Values estimated by a neural network for materials that may not exist:

With ML-r²SCAN, we obtain for TiFe15Sn4 (P-3) a maximum ρλ over the transport axes of 20.2 ×10⁻¹⁶ Ω m². Calculations on AgZn5Al6 (Cmmm) with ML-r²SCAN yield a ν of 0.361. Calculations on FrK2LiH4 (Cmcm) with ML-r2SCAN shifted to the HSE06 gap yield a real part of the refractive index for E ∥ c at 589 nm of 1.73. With ML-r²SCAN, we obtain for Rb2CaCdF6 (P4/mcc) an ω_LO,max at Γ of 511 cm⁻¹.